# Values estimated by a neural network for known or invented materials

ML-r²SCAN predicts that CuIn$_3$Se$_5$ [Fdd2] has a predicted E$_g$ of 0.5 eV.